README: all listed values are machine-learned estimates of what the stated method would give and should not be cited as calculations or measurements. Some random noise has been added.

Estimated DFT-HSE06 predicts the E_bind (neutral pair from neutral constituents, positive = bound) for Bi on Si's site next to Y on Si's site in diamond cubic Si (Fd-3m) to be 2.2 eV.
Method: estimated DFT-r2SCAN; property: relaxed adhesion energy (work per area to split the interface, minimized over which surface keeps the impurity); structure: In(101) deposited over 6.2e14 atoms/cm² of Cl on C54-type TiSi2(010) (remark: not checked against measurements); value: about 0.4 J m-2.
Using estimated DFT-HSE06, we find that the binding energy (positive if they attract) (between neutral defects) for As on Ge's site next to Cl on Ge's site in diamond-cubic Ge (Fd-3m) is about 0.9 eV.
For RuAl(110) deposited over Cl at a coverage of 0.83 ML on WC-terminated W2C(110) (remark: not checked against measurements), the relaxed work of separation (impurity left on the energetically preferred surface) expected from estimated DFT-r2SCAN is 1.5 J m-2.
We report the estimated DFT-r2SCAN interfacial work of separation for Mg(0001) on B-terminated ScB2(11-21) with 4.0e14 atoms/cm² of O trapped beneath the film (remark: not checked against measurements) as about 2.44 J m-2.
